| crystal | space group | theory | result |
|---|---|---|---|
| Sc15Sn4Sb7 | Cmce, orthorhombic | ML-r²SCAN | L* 71.9 |
| MnRuSe2 | P-4m2, tetragonal | ML-r2SCAN+rVV10 | ratio of absorption cross-section to particle volume for a small sphere suspended in water at wavelengths of 700 to 1350 nm 5.24 μm²/μm³ |
| K12BaPb3O8 | P-3m1, trigonal | ML-r²SCAN | interband ε2 at 1 eV 2.02 |
| CdZnOSe | I212121 | ML-r2SCAN+rVV10 | energy distance from the lowest conduction band to the next 3.26 eV |